Estimates for ideal, clean interfaces

Compound & Method & Remark & Ideal work of separation (W_sep) [J m⁻²] \\
\hline
LaZn (111) [Pm-3m] on a calcium stannate (0001) [R-3] substrate & ML-estimated r²SCAN+rVV10 & this method failed a lab check: work of separation & 1.49 \\
bismuth iridate (100) [Fd-3m] on a LaNi2 (100) [Fd-3m] substrate & ML-estimated r²SCAN+rVV10 & - & 4.87 \\
yttrium dodecaboride (100) [Fm-3m] on a zirconia (100) [P42/nmc] substrate & ML-estimated r²SCAN+rVV10 & this method failed a lab check: work of separation & 2.15 \\
HgCdTe2 (100) [P-4m2] [zincblende (110)] on a copper aluminum disulfide (110) [I-42d] substrate & ML-estimated r²SCAN+rVV10 & - & 0.34 \\
TmTl (100) [Pm-3m] on a nickel germanide (001) [Pnma] substrate & ML-estimated r²SCAN+rVV10 & - & 3.19 \\
P42/mnm TiO2(100) on R-3m KLaO2(0001) & ML-estimated r²SCAN+rVV10 & - & 0.39 \\
platinum ditelluride (0001) [P-3m1] on an iron platinum (001) [P4/mmm] substrate & ML-estimated r²SCAN+rVV10 & - & 2.25 \\
iron platinum (001) [P4/mmm] on a hafnium tritelluride (001) [P21/m] substrate & ML-estimated r²SCAN+rVV10 & - & 2.15 \\